crystal; theory; remark; density [g/cm3]
melt-quenched amorphous Si18Zr15.3O66.7; ML-r2SCAN+rVV10; a learned potential made the glass; 3.62
a-MoNbTi (atomic ratio Mo:Nb:Ti = 55:31:14); ML-r²SCAN; a learned potential made the glass; 8.65
amorphous Zn41In30Sb29 oxide; ML-r2SCAN+rVV10; a learned potential made the glass; 6.25
amorphous Sb32Si4Zr64; ML-r2SCAN+rVV10; a learned potential made the glass; 6.62
amorphous Cu44Ta36Ba20 oxide; ML-r2SCAN+rVV10; a learned potential made the glass; 6.70
amorphous Ge31Te48S21; ML-r2SCAN+rVV10; a learned potential made the glass; 4.72
amorphous La33Zr28Hf28Si11 oxide; ML-r2SCAN+rVV10; a learned potential made the glass; 6.51
melt-quenched amorphous Ga–Zn–O (30.1 at.% Ga, 12.3 at.% Zn and 57.5 at.% O); ML-r2SCAN+rVV10; a learned potential made the glass; 5.25
melt-quenched amorphous In–Zn–Li–O (23.5 at.% In, 17.6 at.% Zn, 4.1 at.% Li and 54.9 at.% O); ML-r2SCAN+rVV10; a learned potential made the glass; 6.22
melt-quenched amorphous GeTe (atomic ratio Ge:Te = 26:74); ML-r2SCAN+rVV10; a learned potential made the glass; 5.41
amorphous Mo31W37Al32; ML-r²SCAN; a learned potential made the glass; 11.22
amorphous La82Si18 oxide; ML-r2SCAN+rVV10; a learned potential made the glass; 5.79
melt-quenched amorphous B–Al–Ge–O (23.7 at.% B, 13.4 at.% Al, 2.4 at.% Ge and 60.5 at.% O); ML-r2SCAN+rVV10; a learned potential made the glass; 2.39
melt-quenched amorphous Te–Al–Ca–O (20.6 at.% Te, 11.4 at.% Al, 4.8 at.% Ca and 63.2 at.% O); ML-r2SCAN+rVV10; a learned potential made the glass; 4.64
melt-quenched amorphous Zr–Si–Mg–O (16.1 at.% Zr, 12.5 at.% Si, 7.1 at.% Mg and 64.3 at.% O); ML-r2SCAN+rVV10; a learned potential made the glass; 3.98
melt-quenched amorphous Sn–Ga–Zn–Si–O (19.4 at.% Sn, 7.3 at.% Ga, 6.2 at.% Zn, 3.7 at.% Si and 63.4 at.% O); ML-r2SCAN+rVV10; a learned potential made the glass; 5.82
amorphous Te57Al37Co6 oxide; ML-r2SCAN+rVV10; a learned potential made the glass; 4.77
a-TiNiZr (atomic ratio Ti:Ni:Zr = 45:33:22); ML-r²SCAN; a learned potential made the glass; 6.30
melt-quenched amorphous GeTeSe (atomic ratio Ge:Te:Se = 17:76:7); ML-r2SCAN+rVV10; a learned potential made the glass; 5.39
amorphous Zn60Al15In15W10 oxide; ML-r2SCAN+rVV10; a learned potential made the glass; 5.76
amorphous Te69B31 oxide; ML-r2SCAN+rVV10; a learned potential made the glass; 4.91
melt-quenched amorphous Al–Ba–Si–Y–O (24.8 at.% Al, 6 at.% Ba, 5.6 at.% Si, 3.6 at.% Y and 59.9 at.% O); ML-r2SCAN+rVV10; a learned potential made the glass; 3.60
melt-quenched amorphous P–Al–O (21.6 at.% P, 9.7 at.% Al and 68.7 at.% O); ML-r2SCAN+rVV10; a learned potential made the glass; 2.46
melt-quenched amorphous GeTeSe (atomic ratio Ge:Te:Se = 20:17:63); ML-r2SCAN+rVV10; a learned potential made the glass; 4.47
melt-quenched amorphous FeSiB (atomic ratio Fe:Si:B = 19:61:20); ML-r²SCAN; a learned potential made the glass; 4.48
amorphous Hf41Zr39Mg20 oxide; ML-r2SCAN+rVV10; a learned potential made the glass; 6.94
melt-quenched amorphous Si–Nb–Ba–O (21.3 at.% Si, 8 at.% Nb, 4 at.% Ba and 66.7 at.% O); ML-r2SCAN+rVV10; a learned potential made the glass; 3.21
a-CoFeB (atomic ratio Co:Fe:B = 46:31:23); ML-r²SCAN; a learned potential made the glass; 7.88
amorphous In51Sn35Nb14 oxide; ML-r2SCAN+rVV10; a learned potential made the glass; 6.47
amorphous Sb19Ge18S63; ML-r2SCAN+rVV10; a learned potential made the glass; 3.33
melt-quenched amorphous Ba–Si–O (21 at.% Ba, 19.4 at.% Si and 59.7 at.% O); ML-r2SCAN+rVV10; a learned potential made the glass; 4.33
melt-quenched amorphous Bi–Sr–Lu–O–N (38.7 at.% Bi, 3.7 at.% Sr, 3.7 at.% Lu, 26.9 at.% O and 26.9 at.% N); ML-r2SCAN+rVV10; a learned potential made the glass; 7.76